Estimated by a model fitted to DFT

Calculations on As on Si's site next to Bi on Ge's site in zinc-blende SiGe in F-43m (an ordered alloy) with surrogate HSE yield a pairing energy for (As_Si-Bi_Ge)× formed from As_Si• + Bi_Ge• + 2 e⁻ (positive means attraction) of 0.37 eV.
With ML-estimated HSE, we obtain for Sc on Si's site next to interstitial Be in β-Si3N4 in P63/m a pairing energy for (Sc_Si-Beᵢ)′ formed from Sc_Si′ + Beᵢ× (positive means attraction) of 0.55 eV.
With ML-HSE, we obtain for the complex formed by substitutional tin on the indium site and a vanadium interstitial in InP (indium(III) phosphide) a pairing energy for (Sn_In-vanadiumᵢ)•••• formed from Sn_In• + vanadiumᵢ••• (positive means attraction) of -1 eV.
Calculations on a boron–manganese defect pair (B_Si–Mnᵢ) in 4H-silicon carbide with surrogate HSE (remark: shallow levels aren't counted) yield a charge-state transition level (+/0) referenced to the VBM of 1.67 eV.